Values estimated by a neural network for known or invented materials

Calculations on monoclinic DyLu₃C₂N₄O₄ (P2₁/c, #14) with ML-r²SCAN (remark: without LO-TO splitting) yield a highest zone-center phonon of 2197 cm-1. With ML-r2SCAN+rVV10, we obtain for 43.8ZrO₂-31.2SnO₂-13.8In₂O₃-11.2Ga₂O₃ glass (mol%) (remark: a learned potential made the glass) a Young's modulus of 124 GPa.